formula; space group; case; functional; vacuum work function [eV]
BaAl3; P63/mmc; (10-13) surface; ML-r2SCAN; 2.9
Ti4MnGe3; I4/mcm; (210) surface plane; ML-r2SCAN; 4.2
Mn3Bi4Si4; Immm; (100) surface plane; ML-r2SCAN; 4.2
Sc4Ti9BiSb4N4; Cm; (010) surface plane; ML-r2SCAN; 3.7
MgSb6Te8Rh6Au2; P21/c; (001) surface plane; ML-r2SCAN; 4.7
Am2O2Br; C2/m; (001) surface plane; ML-PBEsol; 3.6
V3SiC; Cmcm; (130) surface plane; ML-r2SCAN; 4.6
La2InCoPd4Au2; Pmm2; (010) surface plane; ML-r2SCAN; 4.1
LaPd4Au; F-43m; (110) surface plane; ML-r2SCAN; 4.0
Ba2CPt; P63/mmc; (10-11) surface plane; ML-r2SCAN; 2.3
ScU3V2C6; R3m; (11-20) surface plane; ML-r2SCAN; 3.0
V9W5Se24; C2; (110) surface; ML-r2SCAN; 5.1
Ce5PtSn3; P63/mcm; (0001) surface plane; ML-r2SCAN; 2.8
MnRh4; Cmmm; (100) surface plane; ML-r2SCAN; 4.6
Ti3W5Zn2; P4/mmm; (105) surface plane; ML-r2SCAN; 4.7
Hf2HoGe2; I-4m2; (116) surface; ML-r2SCAN; 3.7
NdTl3; Amm2; (151) surface; ML-r2SCAN; 3.6
SrSbAs; P21/m; (10-2) surface plane; ML-r2SCAN+rVV10; 3.7
Ca2La2In3P4; Pmn21; (110) surface; ML-r2SCAN+rVV10; 3.6
Sc3CoCu2; Cmmm; (201) surface plane; ML-r2SCAN; 3.5
TiMnSb; F-43m; (100) surface plane; ML-r2SCAN; 3.4
YFe2Sc4; Immm; (011) surface plane; ML-r2SCAN+rVV10; 3.1
Mn5Si3; P63/mcm; (11-22) surface plane; ML-r2SCAN; 4.3
BaTl2In3; C2/m; (201) surface; ML-r2SCAN; 3.3
Pr4EuN5; R-3m; (01-18) surface plane; ML-r2SCAN+rVV10; 2.9
Sc2CoGa; P4/mmm; (001) surface plane; ML-r2SCAN; 4.1
Nb3Si; Pm-3n; (310) surface; ML-r2SCAN; 3.9
CuSi2; P6222; (10-11) surface plane; ML-PBEsol; 4.6
LaMg11In; C2/m; (20-1) surface plane; ML-r2SCAN; 3.6
DyAu2Al2; I4/mmm; (001) surface plane; ML-r2SCAN; 3.6
Ba2AgAl; R3m; (11-20) surface plane; ML-r2SCAN+rVV10; 2.6
TbMnCo; Cmcm; (001) surface; ML-r2SCAN; 3.2